Estimates, from a fitted model

# ML-estimated bulk modulus [GPa]; ML-estimated hardness [gigapascals]
NI3: 8 0.69
NaAlBP2N3O10: 49 4.5
CeHoSi: 56 3.5
Sm1.97Bi0.03Ir2O7: 200 12
BeEu2Li6O17P4: 90 7.2
In2Sn2O7: 200 12
Mg0.79Fe0.21O: 160 9
Be13Zr: 120 13
InLiO8Sc4: 150 9
F3GeK: 17 1.2
I13K5Pd2: 13 0.61
O12SY6: 150 8
Co57Fe27Ga16: 180 3.6
Nb3Si0.18Sn0.72 [Pm-3n]: 170 7.1
AsBa2MnN: 45 3.3
ReRuCo0.98B0.02Fe: 280 4.6
Ag2GeNi: 120 2.8
Cs11Fe3Bi12O28: 34 2.3
NiPPd: 170 3.6
CdF7KZn2: 68 2.2
HoLu [Pm-3m]: 45 0.63
Ce0.95Ca0.05: 21 0.32
B2Mg5O10Pt: 150 10
CeO8P2Rb2: 47 5.0